Predictions of a model fitted to DFT

formula	symmetry	system	functional	CBM depth below vacuum [eV]
Sr<sub>4</sub>As<sub>2</sub>O	#139	(102)-oriented surface, from the bulk band edges	ML-HSE06	0.5